Surrogate-model predictions

ML-estimated r²SCAN+rVV10 gives CuTe (001) [Pmmn] deposited on RbAlF$_4$ (100) [P4/mbm] (remark: this method failed a lab check: work of separation) an interface separation energy of 0.21 J/m^2.